# Machine-learning estimates for known or invented materials (not first-principles results)

* Cu3Au (111)/MgF2 (100) stack: ML-r²SCAN+rVV10 (remark: this method failed a lab check) work of separation 0.34 J/m²
* Au(001) on NbC(001) (rock salt structure): ML-r²SCAN+rVV10 (remark: this method failed a lab check) work of separation 1.95 J/m²